Learned estimates of DFT results (not calculations).

Calculations on hexagonal Ag₂F₈Sb (space group P6/mmm, #191) with ML-HSE yield an estimated band gap Eg of 0.00 eV.
With ML-HSE, we obtain for rhombohedral rubidium lead trichloride (RbPbCl₃) (space group R3c, #161) an estimated band gap Eg of 3.68 eV.
Calculations on monoclinic O₁₅Pd₃Ra₂Sc₆Sr (space group C2/m, #12) with ML-HSE yield an estimated band gap Eg of 2.95 eV.
Calculations on monoclinic Ca₂K₃NpSe₆ (space group C2/m, #12) with an ML model of an optimally tuned hybrid with spin-orbit coupling yield an estimated band gap Eg of 1.98 eV.
Calculations on orthorhombic B₅BeTa₃ (space group Amm2, #38) with ML-HSE yield an estimated band gap Eg of 0.00 eV.
With ML-GW (G0W0 from r2SCAN), we obtain for LiMnGaSiO6 (space group P61) an estimated band gap Eg of 4.38 eV.
Calculations on Sc3CSeF (space group P21/m) with ML-HSE yield an estimated band gap Eg of 0.00 eV.
With ML-HSE, we obtain for Cs2NiAlMo4O16 (space group P-1) an estimated band gap Eg of 2.37 eV.
With ML-HSE, we obtain for MgP2O6 (space group P21) an estimated band gap Eg of 7.62 eV.
Calculations on Cs2SrCd2O4 (space group C2/m) with ML-HSE yield an estimated band gap Eg of 2.76 eV.
With ML-GW (G0W0 from r2SCAN), we obtain for MnSc2Mo2O12 (space group Pbcn) an estimated band gap Eg of 2.25 eV.
With ML-HSE, we obtain for triclinic Bi₇O₄₄SbTi₁₆ (space group P1, #1) an estimated band gap Eg of 3.32 eV.
With ML-DD-RSH-CAM with spin-orbit coupling, we obtain for monoclinic B₄O₂₀Re₃WY₄ (space group P2₁, #4) an estimated band gap Eg of 2.25 eV.
Calculations on P7F12 (space group R-3) with ML-HSE yield an estimated band gap Eg of 2.41 eV.
With an ML model of an optimally tuned hybrid with spin-orbit coupling, we obtain for monoclinic BaC₃O₃N₅H₅ (space group Cc, #9) an estimated band gap Eg of 7.54 eV.
With ML-HSE, we obtain for cubic B₁₂SrY (space group Fm3̄m, #225) an estimated band gap Eg of 0.00 eV.